Estimated by a model fitted to DFT

crystal & functional & remark & work of separation [J/m²] \\
\hline
OsSi(100) [P2$_1$3] on Ag$_2$GeS$_3$(100) [Cmc2$_1$] & ML-r²SCAN+rVV10 & - & 1.92 \\
C2/m Sr2Ru3O10(10-1) on Pm-3m BaNbO3(100) & ML-r²SCAN+rVV10 & - & 3.48 \\
Nb(110) [Im$\bar{3}$m] on OsP$_2$(010) [Pnnm] & ML-r²SCAN+rVV10 & this method failed a lab check: work of separation & 4.15 \\
Nb$_3$S$_4$(10$\bar{1}$0) [P6$_3$/m] on Pt$_2$Ge(10$\bar{1}$0) [P$\bar{6}$2m] & ML-r²SCAN+rVV10 & - & 2.11 \\
Sc$_3$InN(110) [Pm$\bar{3}$m] on Nb(100) [Im$\bar{3}$m] & ML-r²SCAN+rVV10 & - & 2.39 \\
Pt(001)/ReB$_2$(10$\bar{1}$0) stack & ML-r²SCAN+rVV10 & this method has passed no lab check, and failed one on pairs that react & 5.26 \\
NdSb(100) [Fm$\bar{3}$m] on GdNbO$_4$(110) [C2/c] & ML-r²SCAN+rVV10 & this method failed a lab check: work of separation & 1.05 \\
Fm-3m Ir(100) on Cmcm HfSi2(021) & ML-r²SCAN+rVV10 & - & 5.2 \\
Os(0001)/RuB$_2$(210) stack & ML-r²SCAN+rVV10 & this method has passed no lab check, and failed one on pairs that react & 4.21 \\
Ta$_2$Se(001) [P4/nmm] on Al(110) [Fm$\bar{3}$m] & ML-r²SCAN+rVV10 & - & 0.53 \\
Cmcm Pd3Te2(021) on P-3m1 PdTe2(0001) & ML-r²SCAN+rVV10 & - & 1.27 \\
YGe$_3$(010) [Cmcm] on BaPbO$_3$(121) [Imma] & ML-r²SCAN+rVV10 & this method failed a lab check: work of separation & 4.51 \\